Calculated results with some random noise added

We ran approximate HSE06 on Sc at a site normally held by Hf immediately neighbouring a single Ca atom replacing Hf in monoclinic HfO2 (remark: the host may rearrange around Ca_Hf–Sc_Hf(0); the host may rearrange around Ca_Hf(0)) and found that its binding energy with pair and constituents neutral is 0.57 eV.